{"formula": "CuMgTi(PO₄)₃", "sg": "R3c, #161", "xc": "ML-r²SCAN shifted to the HSE06 gap", "refractive index at 589 nm (E ⊥ c)": 2.3}
{"formula": "Ca2Ac3Sb3O14", "sg": "R-3m", "xc": "ML-r²SCAN shifted to the HSE06 gap", "n (E ∥ c, λ = 589 nm)": 1.9}
{"formula": "LaO₆", "sg": "P6₃/mmc, #194", "xc": "ML-DFT (r2SCAN)", "interband part of Im ε(ω) at a photon energy of 1 eV": 2.0}
{"formula": "Rb₂SiS₃", "sg": "C2/m, #12", "xc": "ML-r²SCAN+rVV10 shifted to the HSE06 gap", "birefringence Δn at long wavelengths": 0.09}
{"formula": "Co₆₆Cr₆B₂₀C₈ metallic glass", "xc": "ML-DFT (r2SCAN)", "remark": "a learned potential made the glass", "average coordination number Z": 12}
{"formula": "Te₂InTaO₆", "sg": "R3, #146", "xc": "ML-r²SCAN+U shifted to the HSE06 gap", "birefringence Δn at long wavelengths": 0.14}
{"formula": "RaO", "sg": "F4̄3m, #216", "xc": "ML-r²SCAN+rVV10", "zero-point energy correction [meV/atom]": 31}
{"formula": "TaTiSb", "sg": "I4mm, #107", "xc": "ML-DFT (r2SCAN)", "ρλ product along the least favorable axis [×10⁻¹⁶ Ω m²]": 27}
{"formula": "Ca₂ZnAl₃Sc₄", "sg": "P4̄m2, #115", "xc": "ML-DFT (r2SCAN)", "figure of merit ρλ along the optimal transport axis [×10⁻¹⁶ Ω m²]": 24}
{"formula": "AgBe₂InS₄", "sg": "I4̄2m, #121", "case": "at 300 K", "xc": "ML-r²SCAN+rVV10", "lattice thermal conductivity along the c axis [W/m-K]": 4}
{"formula": "RbTmS₂(101̄4) [R3̄m] covered by CuGaO₂(011̄2) [R3̄m]", "xc": "ML-r²SCAN+rVV10 with HSE06 band edges", "remark": "4f levels left out", "CBM of CuGaO₂ relative to RbTmS₂ [eV]": -0.6}
{"formula": "SrMgIn₂O₅", "sg": "Pbam, #55", "xc": "ML-DFT (r2SCAN)", "predicted smallest valence-to-conduction band separation at the same k-point [eV]": 2.4}